Estimated by a model fitted to DFT

ML-predicted DFT-HSE06 gives the Al-Sr pair (Al(Hf)–Sr(Hf)) in monoclinic hafnium dioxide (space group P2_1/c, no. 14) (remark: shallow levels aren't counted) a (-/3-) level relative to the valence band maximum of 1.98 eV.